Calculated results with some random noise added

Crystal, Symmetry, System, Theory, Remark, Result
3C-SiC, -, empty Si lattice site and an extra H atom between lattice sites on neighbouring sites, approximate HSE06, v_Si–H_i can rearrange into a lower defect; v_Si can rearrange into a lower defect, charge-conserving binding energy for v_Si(-1) + H_i(+1) → v_Si–H_i(0) 4.07 eV
α-Al2O3, R-3c, vacancy on the Al site beside Ca substituting for Al, approximate HSE06, Ca_Al–v_Al(+1) can rearrange into a lower defect; a lower state of Ca_Al–v_Al(+1) may be missing; Ca_Al–v_Al(0) can rearrange into a lower defect; Ca_Al–v_Al can rearrange into a lower defect, thermodynamic charge transition level (+1/0) from the valence band 0.61 eV